crystal & symmetry & system & functional & remark & result \\
\hline
Er6Ti6TeS23 & R-3m & - & ML-r2SCAN+rVV10 & - & bulk modulus 53 GPa \\
InSiTe & R$\bar{3}$m & N atom occupying a Te lattice site, growth conditions giving the lowest defect formation energy & ML-r2SCAN+rVV10 with HSE06 band edges & further charges may be stable & formation energy with Fermi level in mid gap 2.80 eV \\
Cs2Ba3H5Cl3 & Cmcm & - & ML-DFT (r2SCAN) & - & mean electron mass 0.81 electron masses \\
Pm$\bar{3}$m TmIn$_3$(111) contact to Cmc2$_1$ Ca$_3$Ti$_2$O$_7$(100) & - & - & ML-r2SCAN+rVV10 with HSE06 band edges & this method failed a lab check; 4f levels left out & electron barrier 0.22 eV \\